Neither calculated nor measured, every value below is a machine-learned model's estimate of what the named method would find. Some random noise has been added.

For the interfacial work of separation (both surfaces relaxed, impurity retained by the one that binds it more strongly) for an overlayer of Cu(001) on TiSi-ended Mn5Si3-type Ti5Si3(0001) with 4.2e14 atoms/cm² of O at the buried interface (remark: not checked against measurements), the ML-predicted r2SCAN value is 1.4 J/m².
Within the ML-predicted r2SCAN+rVV10 approximation, the relaxed film-substrate work of separation for the In(101)/fluorite-type CeO2(111) stack with 7.9e14 O atoms per square centimetre between the layers (remark: this method failed a lab check: a work of adhesion's change between two substrates) takes the value about 1.5 J/m².
The short answer is that the ML-predicted r2SCAN interfacial work of separation for a film of Ag(111) on α-MoB-type WB(112) with B at a dose of 1.3e15 cm^-2 at the interface (remark: not checked against measurements) is 1.3 J/m².
Turning to Pd(001) on O-ended PtCoO2(0001) (delafossite structure) with S at 8.5 atoms per nm² between them (remark: not checked against measurements), the ML-predicted r2SCAN interfacial work of separation (both surfaces relaxed, impurity retained by the one that binds it more strongly) amounts to 0.2 J/m2.
At the ML-predicted r2SCAN+rVV10 level, the relaxed adhesion energy (work per area to split the interface, minimized over which surface keeps the impurity) for Au(111)/C49-type TiSi2(010) with 7.2e14 Si atoms per square centimetre between film and substrate (remark: this method has passed no lab check, and failed one on pairs that react) is 2.1 J/m2.
The ML-predicted r2SCAN data give the relaxed separation work for CuPd(110) on La2SiO5(-101) (X1 oxyorthosilicate structure) with an amount of O equivalent to 0.83 ML between them (remark: not checked against measurements) as 0.89 J/m2.
ML-predicted r2SCAN+rVV10 relaxed work of separation (cost per unit area of detaching the film, with the impurity on the more favourable face) for Pt(001) deposited over 0.33 ML of Ti on PtCoO2(01-12) (delafossite structure) (remark: this method has passed no lab check, and failed one on pairs that react): 2.9 J/m2.
For the Ir(111)/baddeleyite-type HfO2(111) stack with Ti impurities at 8.2e14 cm⁻² between the layers (remark: not checked against measurements), ML-predicted r2SCAN gives the work of adhesion (energy per area to part the interface into relaxed surfaces, leaving the impurity where the energy is lower) as 1.6 J/m².
ML-predicted r2SCAN predicts the impurity-modified work of separation for the In(101)/Al-ended 211 MAX-type Ti2AlN(0001) interface after the addition of a sheet density of 2.9e14 S atoms per cm² (remark: not checked against measurements) to be 0.3 J/m².
For Cu(111) on tugarinovite-type MoO2(010) with 7.4e14 P atoms per square centimetre between them (remark: this method has passed no lab check, and failed one on pairs that react), ML-predicted r2SCAN+rVV10 gives the work of separation as 0.8 J/m2.
Checked the ML-predicted r2SCAN+rVV10 relaxed separation work for Co(0001) on Sr-ended SrHfO3(101) (orthorhombic perovskite structure) with C at 9.0 atoms per nm² between them (remark: this method failed a lab check: a work of adhesion's change between two substrates) and got 1.7 J/m².
Turning to the Mo(110)-on-SrO-ended cubic perovskite-type SrTiO3(001) interface carrying 1/3 ML of O (remark: this method failed a lab check: a work of adhesion's change between two substrates), the ML-predicted r2SCAN+rVV10 relaxed work of separation amounts to 0.83 J/m2.
For Ir(001) deposited over Al at 5.8 atoms per nm² on Na2O(111) (antifluorite structure) (remark: this method failed a lab check: a work of adhesion's change between two substrates), the ML-predicted r2SCAN+rVV10 relaxed work of separation is about 2.5 J/m2.
With ML-predicted r2SCAN+rVV10, the relaxed film-substrate work of separation for the Cu(111)/fluorite-type SrF2(110) interface with N impurities at 7.5e14 cm⁻² (remark: this method failed a lab check: a work of adhesion's change between two substrates) is 0.4 J/m².
Checked the ML-predicted r2SCAN work of adhesion (energy per area to part the interface into relaxed surfaces, leaving the impurity where the energy is lower) for the Pt3Sn(111)/O-ended PdCoO2(0001) (delafossite structure) interface with 3.4e14 atoms/cm² of Mn (remark: not checked against measurements) and got 1.8 J/m².
System: the Cr(110)/Pb-ended tetragonal perovskite-type PbTiO3(100) stack with 0.81 ML of P between the layers (remark: this method failed a lab check: a work of adhesion's change between two substrates); functional: ML-predicted r2SCAN+rVV10; work of separation: 0.6 J/m².
